Machine-learning estimates, not calculations

Within ML-r²SCAN+rVV10, ThN (100) grown on ferroelectric orthorhombic HfO₂ (100) (remark: this method failed a lab check: work of separation) is found to have a work of separation W_sep of 2.46 J/m².
Within ML-r²SCAN+rVV10, YPt₃ (111) grown on PtF₄ (110) (remark: this method failed a lab check: work of separation) is found to have a work of separation W_sep of 2.92 J/m².
Within ML-r²SCAN+rVV10, B (112̄0) grown on BeSiN₂ (010) is found to have a work of separation W_sep of 2.96 J/m².
SrPd₅ (101̄0) grown on NaMgAs (101) was studied in ML-r²SCAN+rVV10 (remark: this method failed a lab check: work of separation), where its work of separation W_sep equals 1.7 J/m².